A fitted model's guesses for materials that may not exist (not first-principles results)

* monoclinic Sr5Y4 (#12): ML-r2SCAN real part of the dielectric function at 633 nm -5.8
* tetragonal FePd3Ti4 (#123): ML-r2SCAN real part of the dielectric function at 633 nm -2.8
* cubic Co2NbTi (#225): ML-r2SCAN real part of the dielectric function at 633 nm 15.1
* rhombohedral Bi3GeNi4 (#146): ML-r2SCAN real part of the dielectric function at 633 nm -6.1
* tetragonal Dy2Ga18PrSnZn5 (#99): ML-r2SCAN real part of the dielectric function at 633 nm -23.1
* tetragonal Al5MnY (#123): ML-r2SCAN real part of the dielectric function at 633 nm 0.1
* tetragonal Hf2IrSn9 (#123): ML-r2SCAN real part of the dielectric function at 633 nm -11.4
* orthorhombic Ag2In4La (#62): ML-r2SCAN real part of the dielectric function at 633 nm -8.2